Machine-learning estimates, not calculations

Cmcm vanadium monoboride (010) deposited on Pbca palladium diselenide (001); ML-estimated r2SCAN+rVV10 (remark: this method failed a lab check: work of separation); work of separation: 2.99 J/m²
I4/mmm Sr4P2O(110) deposited on R-3m RbHoS2(0001); ML-estimated r2SCAN+rVV10; work of separation: 0.81 J/m²
Fm-3m copper(111) deposited on I4/mmm NbGa3(112); ML-estimated r2SCAN+rVV10; work of separation: 2.94 J/m²
Pm-3m VRh3(110) deposited on P63/mmc carbon(0001); ML-estimated r2SCAN+rVV10; work of separation: 1.17 J/m²